Surrogate-model predictions for possibly hypothetical materials (not first-principles results):

ML-r²SCAN predicts that Sc4Ti2Te in R-3m has a crystal binding energy relative to isolated atoms of 4.2 eV/atom.
ML-r²SCAN gives PdAl3SiN5 in P2221 a crystal binding energy relative to isolated atoms of 5.6 eV/atom.
ML-r²SCAN gives Ca2SrCu6 in P6/mmm a crystal binding energy relative to isolated atoms of 3.4 eV/atom.
ML-r²SCAN gives Ti24Si31 in Pm a crystal binding energy relative to isolated atoms of 5.3 eV/atom.